| Formula | Space group | Functional | Result |
|---|---|---|---|
| BaNdLi$_2$As$_2$ | #164 | ML-r²SCAN | plasma energy ħω_p 2.78 eV |
| BaCrAs | #129 | ML-r²SCAN+rVV10 | plasma energy ħω_p 1.49 eV |
| Cu$_2$Re$_2$O$_7$ | #227 | ML-r²SCAN | plasma energy ħω_p 1.99 eV |
| Ni3As2 | Imm2 | ML-r²SCAN+rVV10 | plasma energy ħω_p 4.16 eV |
| Ti2Mn3Os3Pd42W4 | P4/mmm | ML-r²SCAN | plasma energy ħω_p 2.60 eV |
| CrInFe$_2$ | #71 | ML-r²SCAN | plasma energy ħω_p 3.34 eV |
| TaNb4S8 | F-43m | ML-r²SCAN | plasma energy ħω_p 1.45 eV |
| Yb$_2$Fe$_{12}$P$_7$ | #174 | ML-r²SCAN | plasma energy ħω_p 1.00 eV |
| Sc2Rh5SnB2 | P4/mbm | ML-r²SCAN | plasma energy ħω_p 3.06 eV |
| EuMn$_2$Al$_8$Cu$_2$ | #148 | ML-r²SCAN | plasma energy ħω_p 2.62 eV |
| Mg$_4$IrPdIn$_2$ | #187 | ML-r²SCAN | plasma energy ħω_p 5.40 eV |
| Ba2Pt3AuSb4 | P-4m2 | ML-r²SCAN | plasma energy ħω_p 4.02 eV |
| TiCu$_3$Si$_3$ | #31 | ML-r²SCAN, from the Fermi surface | directionally averaged Drude plasma energy 3.42 eV |
| Pd$_5$AgP$_2$ | #71 | ML-r²SCAN | plasma energy ħω_p 3.95 eV |
| YZn$_{12}$ | #139 | ML-r²SCAN | plasma energy ħω_p 5.78 eV |
| Mg$_2$Cd$_4$Bi$_5$Ir$_{10}$ | #6 | ML-r²SCAN | plasma energy ħω_p 3.35 eV |